# Approximate values from a learned model for real and hypothetical materials (not first-principles results)

With ML-DFT-r2SCAN, we obtain for AlAu2Ge2 (space group P4/nmm) a ρλ along the worst axis of 18.6 ×10⁻¹⁶ Ω m².

With ML-DFT-r2SCAN, we obtain for CuPd₈V₂ (space group C2/m) a ρλ along the worst axis of 24.5 ×10⁻¹⁶ Ω m².

With ML-DFT-r2SCAN, we obtain for Zn₂AlIr₂ (space group Immm) a ρλ along the worst axis of 35.6 ×10⁻¹⁶ Ω m².

Calculations on FeW₁₅B₁₆ (space group C2) with ML-DFT-r2SCAN yield a ρλ along the worst axis of 20.8 ×10⁻¹⁶ Ω m².

With ML-DFT-r2SCAN, we obtain for Pd₃RhY₄ (space group P4/mmm) a ρλ along the worst axis of 11.7 ×10⁻¹⁶ Ω m².

With ML-DFT-r2SCAN, we obtain for Al₂Pt₂Y (space group P3̄m1) a ρλ along the worst axis of 21.1 ×10⁻¹⁶ Ω m².

Calculations on ZnCu₆Pd (space group P4/mmm) with ML-DFT-r2SCAN yield a ρλ along the worst axis of 10.6 ×10⁻¹⁶ Ω m².

With ML-DFT-r2SCAN, we obtain for Sn₃Pt₄ScLa₂ (space group P4̄m2) a ρλ along the worst axis of 38.0 ×10⁻¹⁶ Ω m².

With ML-DFT-r2SCAN, we obtain for Sn₄CuPd₂ (space group R3̄m) a ρλ along the worst axis of 17.1 ×10⁻¹⁶ Ω m².

With ML-DFT-r2SCAN, we obtain for Zn₂AgSc₃ (space group P4/mmm) a ρλ along the worst axis of 14.3 ×10⁻¹⁶ Ω m².

With ML-DFT-r2SCAN, we obtain for Pd₃FeSi₂Se₆ (space group P3̄m1) a ρλ along the worst axis of 81 ×10⁻¹⁶ Ω m².

Calculations on Mn₂₁Ti₃Ta₂₄C₈ (space group I4₁md) with ML-DFT-r2SCAN yield a ρλ along the worst axis of 86 ×10⁻¹⁶ Ω m².

Calculations on SrAuSb (space group P63/mmc) with ML-r²SCAN+rVV10 yield a ρλ along the worst axis of 499 ×10⁻¹⁶ Ω m².

With ML-DFT-r2SCAN, we obtain for Sn₂AgZn₈ (space group Immm) a ρλ along the worst axis of 13.6 ×10⁻¹⁶ Ω m².

With ML-DFT-r2SCAN, we obtain for SnMnIn₂ (space group P4/mmm) a ρλ along the worst axis of 15.3 ×10⁻¹⁶ Ω m².

With ML-r²SCAN+rVV10, we obtain for NiCuCaSi (space group R3m) a ρλ along the worst axis of 76 ×10⁻¹⁶ Ω m².

With ML-DFT-r2SCAN, we obtain for Ta5TiMo4 (space group P4/mmm) a ρλ along the worst axis of 17.8 ×10⁻¹⁶ Ω m².

With ML-DFT-r2SCAN, we obtain for La₃P₂S (space group P3̄m1) a ρλ along the worst axis of 31.5 ×10⁻¹⁶ Ω m².

Calculations on AuNiFe₇B₈ (space group Pmmn) with ML-DFT-r2SCAN yield a ρλ along the worst axis of 37.7 ×10⁻¹⁶ Ω m².

Calculations on Co₄Sc₂H (space group R3m) with ML-DFT-r2SCAN yield a ρλ along the worst axis of 29.1 ×10⁻¹⁶ Ω m².

Calculations on Zn₅Ni₂Y (space group Immm) with ML-DFT-r2SCAN yield a ρλ along the worst axis of 14.5 ×10⁻¹⁶ Ω m².

With ML-DFT-r2SCAN, we obtain for Al₅Sc₄Y (space group P4/mmm) a ρλ along the worst axis of 35.9 ×10⁻¹⁶ Ω m².

Calculations on Cs4HfScTl6Bi4 (space group P-4) with ML-DFT-r2SCAN yield a ρλ along the worst axis of 189 ×10⁻¹⁶ Ω m².

With ML-DFT-r2SCAN, we obtain for In₆AuSr₂ (space group P3̄m1) a ρλ along the worst axis of 18.9 ×10⁻¹⁶ Ω m².

Calculations on Sn₂CoAg₉ (space group P4/mmm) with ML-DFT-r2SCAN yield a ρλ along the worst axis of 17.5 ×10⁻¹⁶ Ω m².

Calculations on Au₄Pd₉Ag₉Nb₂ (space group C222) with ML-DFT-r2SCAN yield a ρλ along the worst axis of 35.1 ×10⁻¹⁶ Ω m².

With ML-DFT-r2SCAN, we obtain for Sc₂Y₅ (space group Ibam) a ρλ along the worst axis of 47.7 ×10⁻¹⁶ Ω m².

Calculations on CuRh₅Hf₆ (space group P2/m) with ML-DFT-r2SCAN yield a ρλ along the worst axis of 15.7 ×10⁻¹⁶ Ω m².

Calculations on Sc₁₇Tl₄Sb₃Ir₉ (space group Cmcm) with ML-DFT-r2SCAN yield a ρλ along the worst axis of 70 ×10⁻¹⁶ Ω m².

Calculations on CuNi5Pt5Au (space group Cmme) with ML-DFT-r2SCAN yield a ρλ along the worst axis of 11.5 ×10⁻¹⁶ Ω m².

With ML-DFT-r2SCAN, we obtain for Al₂AuSc₂ (space group P4/mbm) a ρλ along the worst axis of 24.9 ×10⁻¹⁶ Ω m².

Calculations on Pt₃Pd₂In₁₀Ti₅ (space group Cmc2₁) with ML-DFT-r2SCAN yield a ρλ along the worst axis of 104 ×10⁻¹⁶ Ω m².